Machine-learning estimates, not calculations

According to surrogate r2SCAN+rVV10, a hexagonal GaN(10-10)/Be₂C(111) stack has a work of separation of 2.73 J/m².
According to surrogate r2SCAN+rVV10, an AlInAs₂(100) [zincblende (110)]/LaP(100) stack has a work of separation of 0.82 J/m².
At the surrogate r2SCAN+rVV10 level, P6222 NbSi2(0001) on I41/amd Mo2N(001) shows a work of separation of 4.04 J/m².
According to surrogate r2SCAN+rVV10, a Pt₅Se₄(001)/Pb₂O₃(100) stack (remark: this method failed a lab check: work of separation) has a work of separation of 0.65 J/m².
At the surrogate r2SCAN+rVV10 level, a MoP(10-11)/NiB(010) stack shows a work of separation of 3.43 J/m².
At the surrogate r2SCAN+rVV10 level, a Pt₃Te₄(0001)/Cd(0001) stack shows a work of separation of 0.66 J/m².
According to surrogate r2SCAN+rVV10, Im-3m V(110) on Pnma ZrGe(010) has a work of separation of 3.81 J/m².
At the surrogate r2SCAN+rVV10 level, an In(101)/Pd₃P₂S₈(0001) stack (remark: this method failed a lab check: work of separation) shows a work of separation of 0.26 J/m².